Learned estimates of DFT results (not calculations)

Calculations on Pd6 S1 Sn2 (#189) with ML-r2SCAN+rVV10 yield a plasma frequency of 4.02 eV.
Calculations on Sn1 Zn2 Zr2 (#189) with ML-r²SCAN yield a plasma frequency of 2.25 eV.
With ML-HSE06, we obtain for LiBTe2 (P21) an electronic dielectric constant of 6.25.
With ML-r²SCAN, we obtain for LaPt5 on BeTe(001) an interface energy of 0.28 J/m2.